{"formula": "Sc(10-10)/1L-HfSe2 junction", "xc": "ML-r²SCAN+rVV10", "unrelaxed work of adhesion [J m⁻²]": 2.2}
{"formula": "HfN(100)/1L-ZrS3 junction", "xc": "ML-r²SCAN+rVV10", "unrelaxed work of adhesion [J m⁻²]": 3.6}